Estimated by a model fitted to DFT

When a complex of cadmium substituting for gallium and the oxygen interstitial (Cd_Ga–O_i) in gallium nitride is calculated with ML-estimated HSE06 hybrid DFT, the binding energy (Fermi level in the middle of the gap, energy cost of separating the pair) is 0.01 eV. We ran ML-predicted HSE06 hybrid DFT on a complex of rhenium substituting for gallium and a missing gallium atom (Re_Ga–V_Ga) in gallium arsenide and found that its binding energy (Re_Ga^{1+} + V_Ga^{1-} → (Re_Ga–V_Ga)^{0}, energy cost of separating the pair) is 0.99 eV. When a complex of zinc substituting for tungsten and the sulfur self-interstitial (Zn_W–S_i) in tungstenite (tungsten disulfide) in P63/mmc, #194 is calculated with estimated HSE06 hybrid DFT, the binding energy (Fermi level in the middle of the gap, energy cost of separating the pair) is 0.54 eV. When a complex of titanium substituting for hafnium and tungsten substituting for hafnium (Ti_Hf–W_Hf) in polar orthorhombic hafnium oxide in Pca21, #29 is calculated with estimated HSE06 hybrid DFT, the binding energy (Ti_Hf^{1+} + W_Hf^{2+} → (Ti_Hf–W_Hf)^{3+}, energy cost of separating the pair) is 0.04 eV. When a complex of arsenic substituting for silicon and the sodium interstitial (As_Si–Na_i) in alpha-quartz silica is calculated with ML-predicted HSE06 hybrid DFT, the binding energy (As_Si^{0} + Na_i^{1+} → (As_Si–Na_i)^{1+}, energy cost of separating the pair) is 0.32 eV. When Ca on Al's site next to Sc on Al's site in rhombohedral LaAlO3 in R-3c is calculated with ML-predicted HSE06 hybrid DFT, the binding energy (neutral pair from neutral constituents, energy cost of separating the pair) is 0.02 eV. We ran ML-estimated HSE06 hybrid DFT on a complex of the chromium interstitial and the iron interstitial (Cr_i–Fe_i) in cubic boron arsenide and found that its binding energy (Cr_i^{1+} + Fe_i^{0} → (Cr_i–Fe_i)^{1+}, energy cost of separating the pair) is 0.64 eV. We ran surrogate HSE06 hybrid DFT on a complex of a missing oxygen atom and the nickel interstitial (V_O–Ni_i) in cubic cuprous oxide in Pn-3m, #224 and found that its binding energy (V_O^{0} + Ni_i^{0} → (V_O–Ni_i)^{0}, energy cost of separating the pair) is 0.47 eV. When a complex of arsenic on a lattice site and barium on a lattice site (As_C–Ba_C) in cubic diamond (carbon) is calculated with ML-predicted HSE06 hybrid DFT, the binding energy (As_C^{1+} + Ba_C^{2-} → (As_C–Ba_C)^{1-}, energy cost of separating the pair) is 2.09 eV. We ran ML-HSE06 hybrid DFT on a complex of arsenic substituting for aluminum and germanium substituting for aluminum (As_Al–Ge_Al) in sapphire (alumina) and found that its binding energy (As_Al^{0} + Ge_Al^{1-} → (As_Al–Ge_Al)^{1-}, energy cost of separating the pair) is 0.56 eV. We ran ML-HSE06 hybrid DFT on a complex of cadmium substituting for indium and chlorine substituting for oxygen (Cd_In–Cl_O) in bixbyite indium oxide and found that its binding energy (Cd_In^{1-} + Cl_O^{1+} → (Cd_In–Cl_O)^{0}, energy cost of separating the pair) is 0.83 eV. We ran ML-predicted HSE06 hybrid DFT on a complex of cadmium substituting for zirconium and strontium substituting for zirconium (Cd_Zr–Sr_Zr) in baddeleyite (zirconia) and found that its binding energy (neutral pair from neutral constituents, energy cost of separating the pair) is 1.04 eV. When Ag on Si's site next to Li on Si's site in β-Si3N4 in P63/m is calculated with ML-HSE06 hybrid DFT, the binding energy (Ag_Si^{2-} + Li_Si^{2-} → (Ag_Si–Li_Si)^{4-}, energy cost of separating the pair) is -0.96 eV. We ran ML-predicted HSE06 hybrid DFT on a complex of gallium substituting for beryllium and phosphorus substituting for oxygen (Ga_Be–P_O) in alpha-beryllium oxide and found that its binding energy (Ga_Be^{1-} + P_O^{1-} → (Ga_Be–P_O)^{2-}, energy cost of separating the pair) is 0.64 eV. When interstitial Cl next to interstitial H in rutile GeO2 in P42/mnm is calculated with ML-estimated HSE06 hybrid DFT, the binding energy (Cl_i^{1+} + H_i^{1+} → (Cl_i–H_i)^{2+}, energy cost of separating the pair) is 0.07 eV. When a complex of tin substituting for germanium and vanadium substituting for germanium in zinc-blende Si0.5Ge0.5 (an ordered alloy) is calculated with surrogate HSE06 hybrid DFT, the binding energy (Sn_Ge^{0} + vanadium_Ge^{1+} → (Sn_Ge–vanadium_Ge)^{1+}, energy cost of separating the pair) is 0.09 eV. When N on O's site next to interstitial F in wurtzite ZnO in P63mc is calculated with surrogate HSE06 hybrid DFT, the binding energy (Fermi level at the conduction band minimum, energy cost of separating the pair) is -0.55 eV. We ran surrogate HSE06 hybrid DFT on Ca on Ga's site next to Mg on Ga's site in β-Ga2O3 in C2/m and found that its binding energy (Fermi level at the host's own trapped hole's level, energy cost of separating the pair) is 0.57 eV. We ran estimated HSE06 hybrid DFT on S on Mo's site next to Ti on Mo's site in 2H-MoS2 in P63/mmc and found that its binding energy (S_Mo^{0} + Ti_Mo^{2-} → (S_Mo–Ti_Mo)^{2-}, energy cost of separating the pair) is 0.35 eV. We ran ML-HSE06 hybrid DFT on a complex of calcium substituting for zinc and zirconium substituting for zinc (Ca_Zn–Zr_Zn) in zinc telluride and found that its binding energy (Fermi level in the middle of the gap, energy cost of separating the pair) is 0.09 eV. When a complex of chlorine substituting for silicon and the oxygen interstitial (Cl_Si–O_i) in 4H-silicon carbide in P63mc, #186 is calculated with ML-predicted HSE06 hybrid DFT, the binding energy (Cl_Si^{1+} + O_i^{0} → (Cl_Si–O_i)^{1+}, energy cost of separating the pair) is 2.92 eV. When a complex of carbon substituting for nitrogen and molybdenum substituting for aluminum (C_N–Mo_Al) in aluminum nitride is calculated with estimated HSE06 hybrid DFT, the binding energy (C_N^{0} + Mo_Al^{2+} → (C_N–Mo_Al)^{2+}, energy cost of separating the pair) is 2.19 eV. We ran estimated HSE06 hybrid DFT on a complex of copper on a lattice site and the potassium interstitial (Cu_Ge–K_i) in germanium and found that its binding energy (Fermi level at the conduction band minimum, energy cost of separating the pair) is 1.03 eV. We ran surrogate HSE06 hybrid DFT on As on Hf's site next to Sc on Hf's site in HfZrO4 in Pc (an ordered alloy) and found that its binding energy (As_Hf^{1-} + Sc_Hf^{1-} → (As_Hf–Sc_Hf)^{2-}, energy cost of separating the pair) is 0 eV. When a complex of fluorine substituting for selenium and lanthanum substituting for tungsten (F_Se–La_W) in 2H-tungsten diselenide is calculated with estimated HSE06 hybrid DFT, the binding energy (F_Se^{0} + La_W^{2-} → (F_Se–La_W)^{2-}, energy cost of separating the pair) is 1.62 eV. We ran estimated HSE06 hybrid DFT on a complex of lanthanum substituting for indium and yttrium substituting for indium (La_In–Y_In) in CuAu-I ordered In0.5Ga0.5As (an ordered alloy) and found that its binding energy (Fermi level in the middle of the gap, energy cost of separating the pair) is -0.04 eV. When Y on B's site next to Zr on B's site in BN in F-43m is calculated with ML-estimated HSE06 hybrid DFT, the binding energy (Fermi level at the valence band maximum, energy cost of separating the pair) is 0.19 eV. When As on O's site next to F on O's site in rutile SnO2 in P42/mnm is calculated with ML-predicted HSE06 hybrid DFT, the binding energy (Fermi level in the middle of the gap, energy cost of separating the pair) is 0 eV. When a complex of germanium substituting for lanthanum and antimony substituting for lanthanum (Ge_La–Sb_La) in hexagonal lanthanum oxide in P-3m1, #164 is calculated with ML-HSE06 hybrid DFT, the binding energy (Ge_La^{1-} + Sb_La^{2-} → (Ge_La–Sb_La)^{3-}, energy cost of separating the pair) is 0.41 eV. We ran ML-predicted HSE06 hybrid DFT on a complex of the copper interstitial and the iron interstitial (Cu_i–Fe_i) in rutile titanium dioxide and found that its binding energy (Cu_i^{1+} + Fe_i^{1+} → (Cu_i–Fe_i)^{2+}, energy cost of separating the pair) is 0.23 eV. We ran ML-estimated HSE06 hybrid DFT on K on In's site next to interstitial Be in zinc-blende InP in F-43m and found that its binding energy (K_In^{2-} + Be_i^{2+} → (K_In–Be_i)^{0}, energy cost of separating the pair) is 1.87 eV. We ran estimated HSE06 hybrid DFT on a complex of the fluorine interstitial and the manganese interstitial (F_i–Mn_i) in zinc-blende ZnS and found that its binding energy (F_i^{0} + Mn_i^{2+} → (F_i–Mn_i)^{2+}, energy cost of separating the pair) is 1.27 eV.